Learned estimates of DFT results for known or invented materials (not calculations)

Calculations on Y$_{2}$ScInO$_{6}$ (R3) with ML-r²SCAN yield a Fröhlich polaron constant α of conduction electrons of 1.73.

Calculations on Cmcm Hf3AlN(001) on Pnma PbCl2(001), fit 3 with ML-r²SCAN+rVV10 with HSE06 band edges (remark: this method failed a lab check) yield a p-SBH of 3.57 eV.